{"compound": "face-centered cubic Pt", "system": "indium dissolved at low concentration", "method": "ML-r²SCAN", "enthalpy of dissolution of the solute from its elemental form [eV]": -1.69}